1. Mo(110)/monolayer ZrS2: ML-r2SCAN+rVV10 unrelaxed work of separation 2.5 J/m²
2. Al2Ti2SnGe2O13 (space group P312): ML-r2SCAN electronic permittivity by r2SCAN 4.2
3. rhombohedral IrF3(0001) on tetragonal MgF2(110): ML-r2SCAN+rVV10 with HSE06 band edges valence offset (film less substrate) 4.1 eV
4. Hf(0001)/monolayer HfSe2: ML-r2SCAN+rVV10 unrelaxed work of separation 2.0 J/m²
5. amorphous Se73Pb19Ag8: ML-r2SCAN+rVV10 (remark: a learned potential made the glass) density 5.8 g/cm³
6. orthorhombic PdS2(001) on a trigonal SiO2(10-10) substrate: ML-r2SCAN+rVV10 (remark: this method failed a lab check) work of separation 0.8 J/m²
7. Fm-3m MgO(100) on R3m Sb2TeSe2(0001): ML-r2SCAN+rVV10 (remark: this method failed a lab check) work of separation 0.3 J/m²
8. Pnma LaFeO3(100) on P-3m1 MgI2(0001): ML-r2SCAN+rVV10 (remark: this method failed a lab check) work of separation 0.3 J/m²
9. tetragonal Sn(110) on a η′-Cu6Sn5(100) substrate: ML-r2SCAN+rVV10 (remark: this method failed a lab check) work of separation 1.5 J/m²
10. LiSnF3 (space group P21/c, #14): ML-r2SCAN+rVV10 bulk modulus 24 GPa
11. K2NaTl2NF7 (10-2) (space group P21, #4): ML-r2SCAN ionization energy 5.3 eV
12. palladium(II) fluoride (space group P42/mnm, #136): ML-HSE06 predicted band gap 3.2 eV